{"formula": "BaCoO2", "sg": "Pmma, No. 51", "xc": "ML-HSE", "estimated electronic band gap [eV]": 2.79}
{"formula": "amorphous Al79W11Se10 oxide", "xc": "ML-r2SCAN with HSE06's shift", "remark": "a learned potential made the glass; this method failed a lab check", "estimated Tauc band gap [eV]": 4.38}
{"formula": "(112) BaTb2S4 surface", "sg": "Pnma, No. 62", "case": "from the bulk band edges", "xc": "ML-r2SCAN+rVV10", "remark": "4f levels left out", "ionization energy [eV]": 5.53}
{"formula": "Li3SrGaSe4", "sg": "Pca21", "xc": "ML-r²SCAN", "estimated electronic band gap [eV]": 2.89}
{"formula": "Zr3Cu4Zn2", "sg": "P-62m, No. 189", "case": "Cu_Zn + Zn_Cu antisite pair, charge: 0", "xc": "ML-r²SCAN", "formation energy of a close antisite pair [eV]": 0.26}
{"formula": "ordered In0.5Ga0.5P", "sg": "I-42d, No. 122", "case": "boron dopant on a phosphorus site, in the growth that favours it most", "xc": "ML-r2SCAN with HSE06 band edges", "remark": "further charges may be stable", "defect formation energy E^f for a mid-gap Fermi level [eV]": 2.47}
{"formula": "Ba5SrO6", "sg": "C2/m, No. 12", "case": "nitrogen dopant on an oxygen site", "xc": "ML-r2SCAN with HSE06 band edges", "remark": "further charges may be stable", "(0/1−) charge transition level above the VBM [eV]": 2.22}
{"formula": "crystalline Ir3Ru on top of a-ZrO2, with 2 O/nm² at the interface", "xc": "ML-r²SCAN", "remark": "a learned potential made the glass", "unrelaxed W_sep [J m⁻²]": 1.81}
{"formula": "VSbO3·H2O", "sg": "C2/m, No. 12", "xc": "ML-HSE", "estimated electronic band gap [eV]": 2.74}
{"formula": "CaHfV2O8", "sg": "I-4m2, No. 119", "xc": "ML-r²SCAN", "low-frequency dielectric constant": 15.3}
{"formula": "Cu2Cd2O5", "sg": "I-4, No. 82", "case": "at 300 K", "xc": "ML-r²SCAN", "isotopically pure κph [W m⁻¹ K⁻¹]": 4.1}
{"formula": "tetragonal InGaAs2 (112) [zincblende (110)]/orthorhombic LaInO3 (100) interface", "xc": "ML-r2SCAN+rVV10 with HSE06 band edges", "hole barrier from InGaAs2 into LaInO3 [eV]": 2.77}
{"formula": "amorphous Hf33Al31Y24Ta12 oxide", "xc": "ML-r2SCAN+rVV10", "remark": "a learned potential made the glass", "formation energy per atom [eV/atom]": -3.54}
{"formula": "hexagonal Mg (10-11) contact to anti-Ruddlesden-Popper Ca4P2O (001)", "xc": "ML-r2SCAN+rVV10 with HSE06 band edges", "remark": "this method failed a lab check", "n-type Schottky barrier [eV]": 0.31}
{"formula": "LaHoAl4", "sg": "F-43m, No. 216", "xc": "ML-r²SCAN", "remark": "4f levels left out", "estimated electronic band gap [eV]": 0.00}
{"formula": "β-Al0.75In0.5Ga0.75O3/β-AlIn0.25Ga0.75O3 heterostructure on β-Ga2O3(001)", "xc": "an ML model of a dielectric-dependent hybrid + spin-orbit coupling", "remark": "this method failed a lab check", "electron barrier from β-Al0.75In0.5Ga0.75O3 into β-AlIn0.25Ga0.75O3 [eV]": 0.49}
{"formula": "bilayer CuC2S2O6F6", "xc": "ML-r2SCAN+rVV10", "remark": "this method failed a lab check", "interfacial work of separation [J m⁻²]": 0.162}
{"formula": "Ba3Sr4Mg23Ag3", "sg": "Amm2", "xc": "ML-GGA-PBEsol", "elastic shear modulus [GPa]": 14.7}
{"formula": "R-3m Ba2NF(10-14) on Pm-3m SrTiO3(100), fit 2", "xc": "ML-r2SCAN+rVV10 with HSE06 band edges", "hole barrier from Ba2NF into SrTiO3 [eV]": 1.56}
{"formula": "Ca5Bi2O2", "sg": "P4/mmm, No. 123", "xc": "ML-r²SCAN", "enthalpy of formation [eV/atom]": -2.02}
{"formula": "(13-2) Rb2Ni3O4 surface", "sg": "C2/c, No. 15", "case": "from the bulk band edges", "xc": "ML-r2SCAN+U", "ionization energy [eV]": 3.38}
{"formula": "LaAgSn", "sg": "P63mc", "case": "Ag and Sn on each other's sites, charge: 0", "xc": "ML-r²SCAN", "formation energy of a close antisite pair [eV]": 1.50}
{"formula": "a-Fe71Hf15P14", "xc": "ML-r²SCAN", "remark": "a learned potential made the glass", "formation energy per atom [eV/atom]": -0.16}
{"formula": "ordered Hf0.875Zr0.125O2", "sg": "P1, No. 1", "case": "rhenium dopant on a zirconium site, in the growth that favours it most", "xc": "ML-r2SCAN with HSE06 band edges", "remark": "further charges may be stable", "defect formation energy E^f for a mid-gap Fermi level [eV]": 0.97}
{"formula": "chalcopyrite MgSiSb2", "case": "nitrogen dopant on a silicon site, in the growth that favours it most", "xc": "ML-r2SCAN with HSE06 band edges", "remark": "further charges may be stable", "defect formation energy E^f for a mid-gap Fermi level [eV]": 3.24}
{"formula": "GdAl2Ir2", "sg": "R-3m, No. 166", "xc": "ML-r2SCAN+rVV10", "Drude plasma energy ħΩ_p [eV]": 4.63}
{"formula": "melt-quenched amorphous P0.8Si0.14Al0.06O0.95N0.95", "xc": "ML-r2SCAN+rVV10", "remark": "a learned potential made the glass", "mass per unit volume [g cm⁻³]": 2.86}
{"formula": "SrCaGa8O14", "sg": "P2, No. 3", "xc": "ML-r²SCAN", "enthalpy of formation [eV/atom]": -2.30}
{"formula": "SrLa2F8", "sg": "C2/m, No. 12", "xc": "ML-r²SCAN", "remark": "without LO-TO splitting", "maximum zone-center phonon frequency (no LO-TO splitting) [cm-1]": 420}
{"formula": "ordered Sn0.75Ge0.25", "sg": "I-42d, No. 122", "xc": "ML-r²SCAN", "estimated electronic band gap [eV]": 0.00}
{"formula": "BeSe", "sg": "Fm-3m", "case": "(331) surface", "xc": "ML-r²SCAN", "ionization energy [eV]": 5.62}
{"formula": "(010) nickel stannate surface", "sg": "P21/c, No. 14", "xc": "an ML model of the study of adsorption in HSE06 (starting from r2SCAN's structures)", "adsorption energy E_ads of H2O calculated with the HSE06 hybrid functional [eV]": -1.04}